Estimated by a model fitted to DFT

crystal; functional; remark; work of separation [J/m2]
cubic Pt (111)/rhombohedral KTbS2 (0001); ML-predicted r2SCAN+rVV10; this method failed a lab check: work of separation; 0.51
orthorhombic LaRh (010)/orthorhombic Ca2Ge (001); ML-predicted r2SCAN+rVV10; this method failed a lab check: work of separation; 1.13